# ML estimates for materials that may not exist (not first-principles results)

Mg4W5(1 0 1) surface [I4/mmm]; ML-r2SCAN; E_ads(H) from r2SCAN: -0.8 eV
Co2HfO5 [Pnma], for T = 300 K; ML-r2SCAN; monoisotopic lattice thermal conductivity: 10 W/(m·K)
InRbTe2 [I-42d], substitutional Sn impurity at the In site (Sn_{In}); ML-DD-RSH-CAM (remark: further charges may be stable); (1+/0) charge transition level above the VBM: 1.6 eV
Cd2HgSe3 [Cc], antisite Se on the Cd sublattice (Se_{Cd}); ML-r²SCAN+rVV10 with HSE06 band edges (remark: further charges may be stable); (1+/0) charge transition level above the VBM: 0.4 eV
Zn4ScC7 [P3m1]; ML-r2SCAN; resistivity ρ at 300 K: 16 μΩ·cm
P-4m2 Ga2AsP(100) [zincblende (110)] on R-3 ZnPtF6(01-12); ML-r²SCAN+rVV10 with HSE06 band edges; band offset VBM(Ga2AsP) − VBM(ZnPtF6): 3.1 eV
In0.875Ga0.125P/Zn0.5625Mg0.4375S0.25Se0.75 on GaP0.875Sb0.125(001); ML-HSE06+SOC (remark: this method failed a lab check); band offset CBM(Zn0.5625Mg0.4375S0.25Se0.75) − CBM(In0.875Ga0.125P): 0.4 eV
junction between ZnTe and ZnS1−xTex (x = 0.625) on ZnTe(001); ML-HSE06+SOC (remark: this method failed a lab check); band offset VBM(ZnTe) − VBM(ZnS0.375Te0.625): 0.1 eV
GeZrF6·5H2O [C2]; ML-r²SCAN+U+rVV10 and HSE06; low-frequency dielectric constant: 7
CsF7K2Zn2 [I4/mmm]; ML-r2SCAN; mh*: 2.4 m0
Cd2HgRb2Te4 [Ima2]; ML-r²SCAN+rVV10; predicted bandgap: 1.4 eV
amorphous Nd0.7Zn0.3O1.84N0.2/GaN stack; ML-r²SCAN with hybrid band edges (remark: a learned potential made the glass; this method failed a lab check; 4f levels left out); conduction-edge offset (Nd0.7Zn0.3O1.84N0.2 minus GaN): 1.2 eV